Estimated by a model fitted to DFT

With ML-estimated HSE06, we obtain for the nearest-neighbour configuration of an interstitial F atom and substitutional P on the Hf site in monoclinic HfO2 (remark: shallow levels aren't counted) a (-2/-4) level measured from the valence band maximum of 5.31 eV.
With ML-HSE06, we obtain for one Cu atom in an interstitial position and substitutional Ga on the O site side by side in theta-Al2O3 (remark: shallow levels aren't counted) a transition level above valence band (+1/0) of 3.36 eV.
With estimated HSE06, we obtain for the +3 state of interstitial As atoms in SnO (P4/nmm) (tetragonal) a diffusion barrier of 1.16 eV.
Calculations on the W_Hf-V_Zr complex in HfZrO4 (Pc) (an ordered alloy) with estimated HSE06 yield a binding energy (positive if they attract) (between neutral defects) of 4.23 eV.
With surrogate HSE06, we obtain for a nearest-neighbor pair of an extra, interstitial lithium atom and a tantalum atom occupying a gallium site in wurtzite GaN a binding energy (positive if they attract) (Fermi level at the conduction band's bottom) of 0.28 eV.
With ML-predicted HSE06, we obtain for the 1NN complex of one Y atom in place of a host Al atom with Sc at a site normally held by Al in wurtzite AlN (remark: shallow levels aren't counted) a ε(+1/0) above the valence band maximum of 0.17 eV.
Calculations on a C interstitial paired with a Se atom at an interstitial site in 2H-WSe2 (P63/mmc) with surrogate HSE06 yield a binding energy of the 0 complex of 0.83 eV.
Calculations on F on N's site next to P on B's site in bulk hexagonal BN with ML-predicted HSE06 (remark: shallow levels aren't counted) yield a thermodynamic charge transition level (+2/+1) from the valence band of 1.82 eV.
With ML-estimated HSE06, we obtain for a complex of an interstitial Cr atom and the S-on-C substitution at nearest-neighbour separation in 4H-SiC (P63mc) (remark: shallow levels aren't counted) a (+2/+1) level measured from the valence band maximum of 1.79 eV.
With ML-estimated HSE06, we obtain for the F interstitial and K on the Zr sublattice side by side in monoclinic ZrO2 (P21/c) (remark: shallow levels aren't counted) a transition level below conduction band (-2/-4) of 2.77 eV.
Calculations on O at a site normally held by Ge directly beside Pd occupying one Ge site in germanium with surrogate HSE06 yield a binding energy associated with O_Ge(0) + Pd_Ge(-2) → O_Ge–Pd_Ge(-2) of 1.56 eV.
Calculations on N at an As site next to Sc on the Ga site in zinc-blende GaAs with ML-estimated HSE06 yield a binding energy of the complex formed via N_As(0) + Sc_Ga(0) → N_As–Sc_Ga(0) of 0.54 eV.
With estimated HSE06, we obtain for the Sn_Ga-Li_i complex in β-Ga2O3 a binding energy evaluated at the conduction band's bottom of -0.27 eV.
With surrogate HSE06, we obtain for the Ag-on-Si substitution paired with the V_Si defect at nearest-neighbour distance in zircon-type HfSiO4 (remark: shallow levels aren't counted) a ε(+1/0) − E_V of 0.8 eV.
With estimated HSE06, we obtain for the O_C-Fe_i pair in diamond a fixed-charge binding energy for O_C(0) + Fe_i(0) → O_C–Fe_i(0) of 4.48 eV.
Calculations on S on O's site next to Ti on Mg's site in rock-salt MgO with surrogate HSE06 (remark: shallow levels aren't counted) yield a thermodynamic charge transition level (+2/+1) from the valence band of 3.13 eV.
With ML-predicted HSE06, we obtain for a complex of a Ca atom occupying an Al site and a Ga atom occupying a La site in rhombohedral perovskite LaAlO3 a fixed-charge binding energy for Ca_Al(+1) + Ga_La(+1) → Ca_Al–Ga_La(+2) of 1.05 eV.
Calculations on Pd in interstitial configuration carrying total charge +1 in Sc2O3 (Ia-3) (bixbyite) with ML-estimated HSE06 yield a diffusion barrier of 1.33 eV.
Calculations on a complex of Ag replacing a Zn atom and a Na interstitial in zinc-blende ZnS (F-43m) with ML-estimated HSE06 (remark: shallow levels aren't counted) yield a position of the +1/0 level above the VBM of 0.19 eV.
Calculations on the V_O defect paired with the W_In substitutional defect at nearest-neighbour distance in bixbyite In2O3 (Ia-3) with ML-predicted HSE06 yield a binding energy (positive if they attract) (W_In(+3) + v_O(+2) → W_In–v_O(+5)) of -1.79 eV.